Ru2GaP2 in I4/mmm by ML-r2SCAN+rVV10 → Young's modulus E 168 GPa
GeIr₇ in Fm-3m by ML-r2SCAN meta-GGA → Young's modulus E 499 GPa
Yb₂Zn₂Ag₄Mg in C2/m by ML-r2SCAN meta-GGA → Young's modulus E 61 GPa
PtRhLa₃ in P2₁/c by ML-r2SCAN meta-GGA → Young's modulus E 43.0 GPa